# Predictions of a model fitted to DFT for possibly hypothetical materials (not simulated directly)

| Formula | Symmetry | Case | Functional | Remark | Result |
|---|---|---|---|---|---|
| tetragonal PdCu₄Y₂Si₃ | P4̄m2, #115 | - | ML-r²SCAN | - | interband contribution to ε2 at 5 eV 8.09 |
| tetragonal ordered Ga₀.₅Al₀.₅Sb | I4̄2d, #122 | Pt_Ga defect, in the growth limit that most favours this defect | ML-r²SCAN+rVV10 with HSE06 band edges | further charges may be stable | formation energy E_f of the defect with charge 0 for a Fermi level at the top of the valence band 2.64 eV |
| Si/In0.125Al0.3125Ga0.5625As0.75P0.25 on AlAs(001) | - | - | ML-HSE06 + spin-orbit coupling | - | predicted bandgap of In₀.₁₂₅Al₀.₃₁₂₅Ga₀.₅₆₂₅As₀.₇₅P₀.₂₅ 1.73 eV |
| triclinic Sn₃UScZr₆Na₂Se₁₉ | P1̄, #2 | - | ML-r²SCAN+rVV10 | - | energy offset ΔE to the next same-spin valence band 0.032 eV |